Estimated by a model fitted to DFT

According to ML-predicted DFT-HSE06, a beryllium–phosphorus defect pair (Beᵢ–P_N) in cubic BN (F-43m) has a binding energy (positive if they attract) (Fermi level at the conduction band's bottom) of 0.54 eV.
According to ML-predicted DFT-HSE06, Sn on Si's site next to interstitial Fe in diamond cubic Si (Fd-3m) (remark: shallow levels aren't counted) has a transition level above valence band (+1/0) of 0.79 eV.
At the estimated DFT-HSE06 level, a fluorine–niobium defect pair (Fᵢ–Nb_Hf) in monoclinic HfO₂ (P2₁/c) shows a binding energy (positive if they attract) (Fermi level at mid-gap) of 0.35 eV.
At the surrogate DFT-HSE06 level, a chromium–silicon defect pair (Crᵢ–Si_Ga) in zinc blende GaAs shows a binding energy (positive if they attract) (Si_Ga(+1) + Cr_i(0) → Si_Ga–Cr_i(+1)) of 0.2 eV.
According to ML-estimated DFT-HSE06, a hydrogen–titanium defect pair (Hᵢ–Ti_Ga) in monoclinic Ga₂O₃ has a binding energy (positive if they attract) (Fermi level at the host's own trapped hole's level) of -0.39 eV.
At the ML-estimated DFT-HSE06 level, a beryllium–vacancy defect pair (Beᵢ–V_P) in zinc blende InP (F-43m) shows a binding energy (positive if they attract) (Fermi level at the valence band's top) of -0.42 eV.
According to ML-predicted DFT-HSE06, a carbon–tantalum defect pair (Cᵢ–Ta_Hf) in monoclinic HfZrO₄ (Pc) (alloy with ordered site occupancy) has a binding energy (positive if they attract) (Ta_Hf(0) + C_i(-2) → Ta_Hf–C_i(-2)) of 0.76 eV.
At the estimated DFT-HSE06 level, Li on Al's site next to Na on Al's site in alpha-Al2O3 (R-3c) (remark: shallow levels aren't counted) shows a transition level above valence band (-2/-3) of 2.37 eV.